These calculated values have been blurred a little, so none is exact.

The table lists the approximate PBE0 (−/2−) charge transition level above the VBM for a pair made of a substitutional Li impurity at the Al site and a substitutional Mg impurity at the Al site in aluminum nitride (AlN) as about 1.65 eV.
Note that the approximate HSE06 + spin-orbit coupling VBM of Al0.9375Ga0.0625As0.875P0.125 relative to Al0.3125Ga0.6875As0.875P0.125 for the Al0.9375Ga0.0625As0.875P0.125/Al0.3125Ga0.6875As0.875P0.125 heterojunction on GaAs(001) is about -0.6 eV.
The approximate r2SCAN+rVV10 with HSE06 band edges value of the n-type Schottky barrier for monolayer MoTe2 supported on Bi (0001) (remark: this method failed a lab check: a barrier's change between two contacts, against spectra) is 0.40 eV.
Entry for the C impurity occupying Si site 12 in the amorphous Ti0.50Si0.50 contact film on Si (sample 18, neighbouring atoms: 8 Ti and 1 Si): approximate HSE06 + spin-orbit coupling change in electron Schottky barrier height = 0.04 eV.
Approximate DFT-r2SCAN | the Tl impurity in Ir at T = 500 K | free energy of solute segregation to grain boundaries | -1.08 eV
The approximate DFT-r2SCAN binding energy Eb (> 0 is attractive) for C_O^{6+} + F_i^{-} -> (C_O–F_i)^{5+} for a pair made of a substitutional C impurity at the O site and an interstitial F atom in monoclinic hafnium oxide (remark: C_O–F_i(+5) can rearrange into a lower defect; C_O–F_i(+5) may not be converged; C_O–F_i can rearrange into a lower defect; the host may rearrange around C_O(+6); C_O(+6) may not be converged; F_i can rearrange into a lower defect) is 1.49 eV.
In this work, the (2+/0) charge transition level above the VBM for a pair made of a substitutional N impurity at the C site and a substitutional P impurity at the Si site in β-silicon carbide at the approximate DFT-r2SCAN level is about 1.74 eV.
For the orthorhombic PbO (100)/tetragonal Na2HgO2 (001) heterointerface, approximate r2SCAN+rVV10 with HSE06 band edges gives the VBM of PbO relative to Na2HgO2 as about -1.03 eV.
The value we adopt for the approximate r2SCAN+rVV10 with HSE06 band edges n-type Schottky barrier of monolayer MoSSe (Se side down) supported on Y (0001) (remark: this method failed a lab check: a barrier's change between two contacts, against spectra) is about 0.76 eV.
For GaAs0.875P0.125/AlAs0.5625P0.4375 on GaAs0.875P0.125(001), approximate HSE06 + spin-orbit coupling gives the CBM of AlAs0.5625P0.4375 relative to GaAs0.875P0.125 as about -0.18 eV.
For F-43m InP(100) on P63/mmc YCuO2(11-20), the approximate r2SCAN+rVV10 with HSE06 band edges VBM of InP relative to YCuO2 is 1.11 eV.
